These calculated values have been blurred a little, so none is exact

formula; case; functional; binding energy Eb (Zr_Hf^{×} + Cu_i^{•••} -> (Zr_Hf-Cu_i)^{•••}, energy cost of separating the pair) [eV]
baddeleyite-type HfO2; pair made of copper at an interstitial site and substitutional zirconium on the hafnium site (Cu_i–Zr_Hf); approximate HSE06 hybrid DFT; -0.14